Properties predicted by machine learning (not first-principles results)

When LiTbZnSe3 (P-62m) is calculated with ML-r2SCAN and r2SCAN+rVV10, the electronic permittivity is 6.17.
We ran ML-HSE06, on the structure from r2SCAN+rVV10 on Sr3Ta4O13 (#151) and found that its electronic permittivity in HSE06 is 3.71.
When MgSc2GeO6 (#146) is calculated with ML-r2SCAN, the electronic permittivity is 3.99.
When SmSc3(BO3)4 (#146) is calculated with ML-r2SCAN, the electronic permittivity by r2SCAN is 3.49.
When SrNiGe2O6 (#15) is calculated with ML-HSE06, the electronic permittivity is 3.35.
When Sr8MgGe3N10 (R-3m) is calculated with ML-r2SCAN, the electronic permittivity by r2SCAN is 5.31.
When Ge2As2Se5 (#164) is calculated with ML-r2SCAN and r2SCAN+rVV10, the electronic permittivity is 30.3.
When Li2CoW2O8 (P-1) is calculated with ML-HSE06, the electronic permittivity is 4.26.
When ScGa4N5 (#31) is calculated with ML-HSE06, the electronic permittivity is 5.38.
We ran ML-r2SCAN+U on Li3Co2CrO6 (C2/m) and found that its electronic permittivity is 4.92.
We ran ML-HSE06 on RbNbF6 (#139) and found that its electronic permittivity is 1.91.
We ran ML-r2SCAN on La2MgSiN4 (#11) and found that its electronic permittivity by r2SCAN is 6.61.